These calculated values have been blurred a little, so none is exact.

If you need the segregation energy (from the interior of Si0.75Ge0.25) for the Si0.75Ge0.25/Si(110) heterojunction with Se on an interfacial Ge or Si site (1.19×10¹⁴ cm⁻²) (remark: the alloy is an ordered stand-in), approximate DFT-HSE06 gives about 0.00 eV.
As for K3Bi(0001) (P63/mmc)/SnTe(100) (Fm-3m), the conduction offset (film less substrate) with approximate r2SCAN+rVV10 with HSE06 band edges comes out at about -0.7 eV.
The approximate DFT-r2SCAN functional places the binding energy (positive if they attract) (Ge_C(0) + v_C(+1) → Ge_C–v_C(+1)) for the Ge–vacancy pair in diamond (C) at about 6.0 eV.
The approximate DFT-HSE06 migration barrier (along [0 0 1]) for W migration by the interstitial mechanism in HfSiO4 (I41/amd, zircon-type, charge +6) is about 1.34 eV.
